Estimates for ideal, clean interfaces

* Fm-3m PaN(100) on F-43m BAs(100): ML-predicted r2SCAN+rVV10 (remark: this method failed a lab check: work of separation) work of separation 3.1 J m⁻²
* oP10-CrB4(100) on a 3C-Ag(110) substrate: ML-predicted r2SCAN+rVV10 work of separation 2.6 J m⁻²
* Fm-3m SrO(100) on Fd-3m Ca2Ta2O7(100): ML-predicted r2SCAN+rVV10 work of separation 1.2 J m⁻²
* TiAl-terminated Ti3AlN(001) with a Ba(110) overlayer: ML-predicted r2SCAN+rVV10 (remark: this method has passed no lab check, and failed one on pairs that react) work of separation 1.4 J m⁻²